crystal  space group  functional  remark  result
crystalline Ti3WC4 on a-ZrO2, with 7 O/nm² at the interface  -  ML-r2SCAN  a learned potential made the glass  unrelaxed work of adhesion 3.14 J m-2
C16H10BrNO2  #2  ML-r2SCAN+rVV10  -  effective hole mass 7.3 m_0
amorphous Al0.55Si0.38Sr0.07O1.01N0.43  -  ML-HSE06  a learned potential made the glass  estimated band gap including tail states 4.29 eV
Ba2LaInSe5  #36  ML-r2SCAN+rVV10  -  shear modulus of elasticity 20.5 GPa
InAlAs2(110)–Mo3Ga interface  -  ML-r2SCAN  -  interface energy 1.52 J m-2
CoZn13 on Si(111)  -  ML-r2SCAN  -  interface energy 0.80 J m-2
amorphous B31Y27Zr26Si16 oxide  -  ML-r2SCAN+rVV10  a learned potential made the glass  density (d) 4.08 g/cm3
crystalline Ir3Sc on a-SiO2  -  ML-r2SCAN  a learned potential made the glass  unrelaxed work of adhesion 2.07 J m-2
amorphous Ta0.44Si0.34La0.22O1.38N0.49  -  ML-HSE06  a learned potential made the glass  estimated band gap including tail states 3.76 eV
Ti6P6Pd4RuRh6  P4/mmm  ML-r2SCAN  -  room-temperature resistivity 84 micro-ohm cm
(001) Sc4N5 surface  #87  ML-PBEsol  -  work function Φ 4.10 eV
Ag2GaAlS4  #225  ML-GW (G₀W₀@r2SCAN)  -  estimated VBM–CBM gap 1.09 eV